Machine-learning estimates, not calculations

## c-BN, substitutional Mn on the B site immediately neighbouring Mo occupying one B site
ML-estimated HSE06 results
neutral-state association energy: 2.48 eV

## monoclinic HfO2 (P21/c), interstitial C next to interstitial Fe
ML-predicted HSE06 results
binding energy for C_i(0) + Fe_i(+1) → C_i–Fe_i(+1): 0.87 eV

## 4H-SiC (P63mc), nearest-neighbour pair of Te at a site normally held by Si and the Cl-on-C substitution
ML-predicted HSE06 results
binding energy evaluated at mid-gap: -0.33 eV

## zinc-blende GaP, 1NN complex of Li at an interstitial site with In occupying one Ga site
ML-predicted HSE06 results
binding energy (positive if they attract) (Fermi level at mid-gap): 0.06 eV

## β-Si3N4, complex of lutetium on the silicon site and substitutional silicon on the nitrogen sublattice
estimated HSE06 results
neutral-state association energy: 3.59 eV

## cubic InP (F-43m), Mg on In's site next to Y on In's site
ML-predicted HSE06 results
binding energy at E_F = the conduction band's bottom: 0 eV

## monoclinic ZrO2, nearest-neighbor pair of a phosphorus atom occupying an oxygen site and chlorine in place of one oxygen atom
ML-estimated HSE06 results
fixed-charge binding energy (q = +8): -0.38 eV

## bulk 2H-MoS2, 1NN complex of substitutional Ti on the Mo site with one Ti atom in place of a host Mo atom
surrogate HSE06 results
energy gain upon Ti_Mo(-2) + Ti_Mo(-1) → Ti_Mo–Ti_Mo(-3): -0.69 eV